Machine-learning estimates, not calculations

Calculations on hcp Os(10-10) on a rhombohedral RbLuS2(10-14) substrate with estimated r²SCAN+rVV10 (remark: this method failed a lab check: work of separation) yield a work of separation per unit area of 1.74 J/m2. Calculations on Pnma Ni2Ge(100) on P6/mmm YSi2(10-11) with estimated r²SCAN+rVV10 yield a work of separation per unit area of 2.42 J/m2.